Estimates for ideal, clean interfaces

surrogate r2SCAN+rVV10 predicts that the LuMg (100)/Ca3Ti2O7 (100) interface (remark: this method failed a lab check: work of separation) has an ideal work of separation (W_sep) of 2.6 J/m2.
surrogate r2SCAN+rVV10 predicts that the YGe3 (021)/TbN (100) interface (remark: this method failed a lab check: work of separation) has an ideal work of separation (W_sep) of 1.4 J/m2.